Learned estimates of DFT results for materials that may not exist

non-crystalline Ge₄₁P₂₁Sb₆S₃₂ was studied in ML-r2SCAN+rVV10 (remark: a learned potential made the glass), where its Young modulus equals 42.3 GPa.